A Nb-on-Ti substitution (Nb_{Ti}) in Ra3SrTi4O12 (I4mm) was studied in an ML model of the study of a defect (r2SCAN, against HSE06's band edges, with one trapped carrier's self-interaction removed) (remark: further charges may be stable), where its defect's formation energy in mid-gap, under the growth that favours it equals -0.75 eV.

Interstitial O (O_{i}) in Cu2HgSiTe2Se2 (C2) was studied in an ML model of the study of a defect (r2SCAN+rVV10, against HSE06's band edges) (remark: further charges may be stable), where its defect's formation energy in mid-gap, under the growth that favours it equals 2.63 eV.

Within ML-r2SCAN+rVV10 with HSE06 band edges, a Si-on-Ga substitution (Si_{Ga}) in Ga4AlSb5 (R3m) (at the allowed chemical potentials that minimize its formation energy) (remark: further charges may be stable) is found to have a formation energy with Fermi level in mid gap of 0.74 eV.

Within an ML model of the study of a defect (r2SCAN, against HSE06's band edges), an Ir-on-vanadium substitution (Ir_{V}) in YVO4 (I4_1/a) (remark: further charges may be stable) is found to have a defect's formation energy in mid-gap, under the growth that favours it of 1.89 eV.